# Predictions of a model fitted to DFT

- Nb4 O8 Sr3 Te1 [P2_1/m]: ML-r2SCAN meta-GGA elastic tensor component C13 59 GPa
- yttrium scandium oxide Y3ScO6 [R-3]: ML-r2SCAN meta-GGA polaron mass for electrons 0.89 m0